A fitted model's guesses for known or invented materials (not first-principles results):

ML-r2SCAN meta-GGA run on orthorhombic Sc₂Te₂Se (P2₁2₁2₁) finished: predicted E_gap = 0.64 eV
ML-r2SCAN meta-GGA run on monoclinic Al₂Ge₃N₄ (P2₁/c) finished: predicted E_gap = 0.06 eV
ML-DFT (PBEsol) run on tetragonal Ta₄SnSb₂ (I4/mcm) finished: predicted E_gap = 0.00 eV
ML-r2SCAN+rVV10 run on tetragonal La₅Ga₇Cu₄Pd₆ (P-4) finished: predicted E_gap = 0.00 eV
ML-r2SCAN+U run on tetragonal Zn₂AlO₄ (I-4m2) finished: predicted E_gap = 0.00 eV
ML-r2SCAN meta-GGA run on MgNi2Ir (Cmmm) finished: predicted E_gap = 0.00 eV
ML-r2SCAN meta-GGA run on monoclinic Hf₂Co₂Ni₅ (C2/m) finished: predicted E_gap = 0.00 eV
ML-r2SCAN+U+rVV10 run on monoclinic Ca₂VCl₆ (C2/m) finished: predicted E_gap = 3.31 eV
ML-r2SCAN meta-GGA run on tetragonal WPt₁₂Ni₃ (P4/mmm) finished: predicted E_gap = 0.00 eV
ML-r2SCAN+rVV10 run on monoclinic Rb₂Cd₂SbBr₃ (P2₁) finished: predicted E_gap = 1.46 eV
ML-r2SCAN meta-GGA run on tetragonal Pd₉PtAl₅Se₂ (I4mm) finished: predicted E_gap = 0.00 eV
ML-r2SCAN+rVV10 run on rhombohedral Rb₄BeAs₂ (R-3m) finished: predicted E_gap = 1.06 eV
ML-r2SCAN+U run on monoclinic Cu₃ZnF₈ (Cm) finished: predicted E_gap = 2.70 eV
ML-r2SCAN meta-GGA run on CaHf3V9Ga3N19 (P2/m) finished: predicted E_gap = 0.00 eV
ML-r2SCAN meta-GGA run on rhombohedral Sc₅Au₄Tl (R-3m) finished: predicted E_gap = 0.00 eV
ML-r2SCAN+rVV10 run on monoclinic In₅LaSe₆ (C2/m) finished: predicted E_gap = 0.00 eV
ML-r2SCAN meta-GGA run on monoclinic Zr₅GaBi (C2/m) finished: predicted E_gap = 0.00 eV
ML-DFT (PBEsol) run on rhombohedral Sc₄Co₃ (R-3m) finished: predicted E_gap = 0.00 eV
ML-r2SCAN meta-GGA run on rhombohedral HfZr₂H (R-3m) finished: predicted E_gap = 0.00 eV
ML-r2SCAN+rVV10 run on trigonal Sb₂AsCu (P-3m1) finished: predicted E_gap = 0.00 eV
ML-r2SCAN meta-GGA run on Ti8Ag4Hg3Au (Immm) finished: predicted E_gap = 0.00 eV
ML-r2SCAN meta-GGA run on tetragonal ordered Mg₀.₂Zn₀.₈O (I-4) finished: predicted E_gap = 1.70 eV
ML-r2SCAN meta-GGA run on orthorhombic Li₂CoO₃ (Fddd) finished: predicted E_gap = 0.70 eV
ML-r2SCAN+rVV10 run on trigonal Br₂SnI₂ (P-3m1) finished: predicted E_gap = 1.26 eV